Machine-learning estimates, not calculations

* tetragonal Ni2B (211)/cubic LaNi2 (100) junction: ML-estimated r2SCAN+rVV10 interface separation energy 3.49 J/m²
* CsCl-type YbIn (111)/trigonal BaMg2As2 (0001) junction: ML-estimated r2SCAN+rVV10 (remark: this method failed a lab check: work of separation) interface separation energy 1.14 J/m²